These calculated values have been blurred a little, so none is exact

Q: What does approximate HSE06 give for Ga on the Mg site next to Li on the Mg site in rock-salt MgO?
A: The fixed-charge binding energy (q = +1) is -0.09 eV.

Task: estimate the approximate HSE06 result for La on Hf's site next to La on Hf's site in zircon-type HfSiO4.
Answer: binding energy with pair and constituents neutral -0.25 eV

Task: estimate the approximate HSE06 result for Ge at a site normally held by Zr with Nb on the Zr sublattice as its nearest neighbour in monoclinic ZrO2.
Answer: binding energy for Ge_Zr(+1) + Nb_Zr(+1) → Ge_Zr–Nb_Zr(+2) -0.21 eV

Q: What does approximate HSE06 give for the Si_Hf-V_O pair in polar orthorhombic HfO2?
A: The binding energy, neutral complex from neutral partners is 0.35 eV.

Task: estimate the approximate HSE06 result for S in place of one As atom beside substitutional Cu on the Ga sublattice in cubic GaAs.
Answer: equilibrium binding energy at the valence band's top 0.21 eV

Q: What does approximate HSE06 give for silicon on the hafnium site paired with a W_Hf substitution in HfZrO4 (Pc) (an ordered alloy) (remark: some electrons of Si_Hf–W_Hf(-6) may be the host's own; Si_Hf–W_Hf(-6) may not be converged; the host may rearrange around Si_Hf–W_Hf(-6); some electrons of Si_Hf(-2) may be the host's own; some electrons of W_Hf(-4) may be the host's own)?
A: The energy gain upon Si_Hf(-2) + W_Hf(-4) → Si_Hf–W_Hf(-6) is -0.7 eV.

Q: What does approximate HSE06 give for a complex of a single Ga atom replacing Si and a single C atom replacing Si at nearest-neighbour separation in α-quartz SiO2?
A: The defect-pair binding energy for C_Si(0) + Ga_Si(0) → C_Si–Ga_Si(0) is 1.56 eV.

Task: estimate the approximate HSE06 result for an empty Al lattice site next to a vacancy on the As sublattice in zinc-blende AlAs (remark: v_Al(+1) can rearrange into a lower defect; v_Al can rearrange into a lower defect).
Answer: complex binding energy with E_F at the valence band's top 2.13 eV